Surrogate-model predictions

We ran ML-HSE06 on diffusion of interstitial S in ZrO2 [#137] (tetragonal, q=+2) and found that its migration barrier is 1.47 eV.

We ran ML-r2SCAN on the Ta–vacancy pair moving on the Si sublattice in SiC [#216] (3C, q=+4) and found that its migration barrier is 5.26 eV.